Machine-learning estimates, not calculations

According to ML-estimated r2SCAN+rVV10, the interface between Ir(001) and calcium hexaboride-type LaB6(111) (remark: this method has passed no lab check, and failed one on pairs that react) has an interfacial work of separation of 3.6 J/m2.
At the ML-estimated r2SCAN+rVV10 level, YZn(100) [Pm-3m] on Cu2ZnSnS4(100) [I-4] (remark: this method failed a lab check: work of separation) shows an interfacial work of separation of 3.1 J/m2.
At the ML-estimated r2SCAN+rVV10 level, Nb3S4(10-10) [P6_3/m] on La3TaO7(001) [Cmcm] (remark: this method failed a lab check: work of separation) shows an interfacial work of separation of 1.4 J/m2.
According to ML-estimated r2SCAN+rVV10, the interface between Cd(0001) and rhenium trioxide-type ReO3(110) (remark: this method has passed no lab check, and failed one on pairs that react) has an interfacial work of separation of 0.6 J/m2.
At the ML-estimated r2SCAN+rVV10 level, the interface between In(101) and shcherbinaite-type V2O5(001) (remark: this method failed a lab check: a work of adhesion's change between two substrates) shows an interfacial work of separation of 0.8 J/m2.
According to ML-estimated r2SCAN+rVV10, YbIn(110) [Pm-3m] on Ir2P(100) [Fm-3m] has an interfacial work of separation of 3.7 J/m2.
According to ML-estimated r2SCAN+rVV10, Mo3B2(100) [P4/mbm] on CdTe(110) [F-43m] (remark: this method failed a lab check: work of separation) has an interfacial work of separation of 1.7 J/m2.
According to ML-estimated r2SCAN+rVV10, Fm-3m LaMg3(100) on P21212 Pd7Se4(100) has an interfacial work of separation of 3.4 J/m2.
According to ML-estimated r2SCAN+rVV10, TbZn(100) [Pm-3m] on BaO(100) [Fm-3m] (remark: this method failed a lab check: work of separation) has an interfacial work of separation of 1.2 J/m2.
According to ML-estimated r2SCAN+rVV10, Cu3Au(110) [Pm-3m] on AlInAs2(100) [P-4m2] [zincblende (110)] (remark: this method failed a lab check: work of separation) has an interfacial work of separation of 1.7 J/m2.
At the ML-estimated r2SCAN+rVV10 level, Pt2Ge3(100) [Pnma] on PtSb(10-11) [P6_3/mmc] shows an interfacial work of separation of 2.4 J/m2.
At the ML-estimated r2SCAN+rVV10 level, I4/mcm Ta2B(101) on Fm-3m ZrO2(111) (remark: this method failed a lab check: work of separation) shows an interfacial work of separation of 2.2 J/m2.
At the ML-estimated r2SCAN+rVV10 level, YZn(100) [Pm-3m] on SrBi2O4(100) [C2/m] (remark: this method failed a lab check: work of separation) shows an interfacial work of separation of 2.5 J/m2.
At the ML-estimated r2SCAN+rVV10 level, Tl(0001) [P6_3/mmc] on Ti6O(10-10) [P-31c] shows an interfacial work of separation of 2.3 J/m2.
At the ML-estimated r2SCAN+rVV10 level, YNiSb(110) [F-43m] on RuSb2(110) [Pnnm] shows an interfacial work of separation of 1.9 J/m2.
According to ML-estimated r2SCAN+rVV10, KMgF3(110) [Pm-3m] on Si3N4(10-10) [P6_3/m] has an interfacial work of separation of 1.1 J/m2.